A fitted model's guesses for materials that may not exist

When O7 Sb2 Zn2 in Fd-3m, No. 227 is calculated with ML-GW (G0W0@r2SCAN), the predicted bandgap energy is 3.2 eV.
We ran ML-r2SCAN+rVV10 with HSE06 band edges on N on Se's site in BeZn2Hg6Se6 in Fdd2 (remark: further charges may be stable) and found that its (0/-1) acceptor level above the valence band is 0.1 eV.
When Cs3 F8 K1 Tl4 in R3m, No. 160 is calculated with ML-r2SCAN meta-GGA, the formation energy from the elements is -2.4 eV atom⁻¹.
When amorphous Ge25P17Se31Te27 is calculated with ML-r2SCAN+rVV10 (remark: a learned potential made the glass), the formation energy E_f is 0.0 eV atom⁻¹.